Output of a DFT surrogate for materials that may not exist.

Al2 P2 Rb2 S9 (R3m, rhombohedral) was studied in ML-r²SCAN and r²SCAN+rVV10, where its max. polar LO freq. equals 620 1/cm.
Within ML-r2SCAN, Al2IrPd3Ga4 (P-4m2) is found to have a speed of longitudinal sound waves of 4.8 km/s.
Within ML-r2SCAN, Mg2Ag6Bi3 (P-62m) is found to have an ε′(633 nm) of -3.
Cs1 F2 Rb1 (P2<sub>1</sub>/m, monoclinic) was studied in ML-HSE06, where its predicted spin-orbit-corrected direct band-gap energy equals 7.4 eV.